CoSnF7 (space group P42/mmc); ML-r2SCAN+U; mh* 7.3 m₀
orthorhombic Rb₂NaAlSb₂ (space group #72); ML-r2SCAN+rVV10; mh* 1.15 m₀
monoclinic ordered Sb₃I₄BrN₂S (space group #14); ML-r2SCAN+rVV10; mh* 1.29 m₀
tetragonal Na₂Sr₆Mn₃Fe₆O₂₂ (space group #142); ML-r2SCAN+U; mh* 1.15 m₀
triclinic Sr₂Ta₂O₇ (space group #2); ML-r²SCAN; mh* 8.7 m₀
monoclinic Na₄MgPoO₆ (space group #5); ML-r²SCAN; mh* 8.8 m₀
monoclinic Ba₂NpW₃S₆O₄ (space group #12); ML-r2SCAN+U; mh* 2.16 m₀
orthorhombic Ba₂ScInTe₅ (space group #36); ML-r2SCAN+rVV10; mh* 0.75 m₀
BaMg2Pb4Se7 (space group C2/m), carriers: holes; ML-HSE06 with spin-orbit coupling where it matters, averaged at 300 K, over all directions; direction-averaged hole mass from HSE06 0.38 m₀
trigonal MnScInBr₆ (space group #149); ML-r2SCAN+U+rVV10; mh* 0.93 m₀
monoclinic LiBaInO₃ (space group #11); ML-r²SCAN; mh* 2.92 m₀
orthorhombic Na₂Cu(SO₄)₂ (space group #29); ML-r²SCAN; mh* 11.3 m₀